Approximate values from a learned model for known or invented materials.

| formula | functional | remark | predicted Tauc gap [eV] |
|---|---|---|---|
| a-Al-Hf-O (cation ratio Al:Hf = 69:31) | ML-r2SCAN with HSE06's shift | a learned potential made the glass; this method failed a lab check | 5.88 |
| amorphous arsenic-selenium-sulfur (34 at.% As, 12 at.% Se and 54 at.% S) | ML-r2SCAN with HSE06's shift | a learned potential made the glass; this method failed a lab check | 1.98 |